According to ML-r2SCAN+rVV10, ScSb2 (P2_1/m) has a dip reflectance of 52.2 %.
At the ML-DFT (r2SCAN) level, Zr5Ga2Bi2 (Cmce) shows a dip reflectance of 40.2 %.